# Predictions of a model fitted to DFT

strontium nickel oxide (SrNiO2) in No. 63, native Ni interstitial (Ni(i)), growth conditions most conducive to defect formation by ML-r2SCAN with HSE06 band edges (remark: further charges may be stable) → formation energy with the Fermi level at midgap 2.9 eV
Mo-terminated MoC (0001)–Na (110) interface by ML-r2SCAN+rVV10 (remark: this method failed a lab check) → W_sep 1.3 J/m2
Sc9Re15Ir5N7 in P-3 by ML-r²SCAN → shear modulus 120 GPa
a-Al2O3–Ba3Ag interface by ML-r²SCAN (remark: a learned potential made the glass) → ideal work of separation with unrelaxed surfaces 2.3 J/m2
Se2PdAl in No. 139 by ML-r²SCAN → predicted band gap E_g 0.0 eV
a-Nb2O5–Y2O3 (55 mol% Nb2O5, 45 mol% Y2O3) by ML-r²SCAN (remark: a learned potential made the glass) → static relative permittivity ε_r 22
NiAu2 in I4/mmm by ML-r²SCAN → shear modulus 33 GPa
Fe in No. 194, dilute In impurity by ML-r²SCAN → solution enthalpy referenced to the pure solute element 0.9 eV